Surrogate-model predictions

Q: What does ML-predicted r2SCAN+rVV10 give for Cu2GeTe3 (010) [Imm2] on top of MgMoO4 (110) [C2/m] (remark: this method failed a lab check: work of separation)?
A: The work of separation is 0.25 J/m².

Task: estimate the ML-predicted r2SCAN+rVV10 result for Fm-3m Co2FeAl(100) on Fm-3m ZrN(100).
Answer: work of separation 2.72 J/m²